# Predictions of a model fitted to DFT for possibly hypothetical materials (not first-principles results)

Within ML-r2SCAN meta-GGA, Ba5Ga2N4 (space group P6/mmm) is found to have a vibrational free energy (1000 K) of -423 meV/atom.

HgMg7Se8 (space group F-43m) was studied in ML-r2SCAN meta-GGA, where its vibrational free energy (1000 K) equals -401 meV/atom.

Within ML-r2SCAN meta-GGA, Y3CuO6 (space group P-1) is found to have a vibrational free energy (1000 K) of -224 meV/atom.

Within ML-r2SCAN meta-GGA, Ba4RuO6 (space group R-3c) is found to have a vibrational free energy (1000 K) of -328 meV/atom.

Within ML-r2SCAN meta-GGA, La4MgNpNb2CO13 (space group R3m) is found to have a vibrational free energy (1000 K) of -245 meV/atom.

YbY3(BO3)4 (space group R32) was studied in ML-r2SCAN meta-GGA, where its vibrational free energy (1000 K) equals -158 meV/atom.

Co2WS4 (space group P-42m) was studied in ML-r²SCAN+rVV10, where its vibrational free energy (1000 K) equals -322 meV/atom.

Within ML-r2SCAN meta-GGA, ScCrS3 (space group Pnma) is found to have a vibrational free energy (1000 K) of -301 meV/atom.

BaCd2As2 (space group Fddd) was studied in ML-r²SCAN+rVV10, where its vibrational free energy (1000 K) equals -510 meV/atom.

CsTl(SH)2 (space group I4/m) was studied in ML-r2SCAN meta-GGA, where its vibrational free energy (1000 K) equals -356 meV/atom.

Within ML-r2SCAN meta-GGA, ScNb3S6 (space group P63/mcm) is found to have a vibrational free energy (1000 K) of -267 meV/atom.

Zr2Fe7N3 (space group Pm-3m) was studied in ML-r2SCAN meta-GGA, where its vibrational free energy (1000 K) equals -277 meV/atom.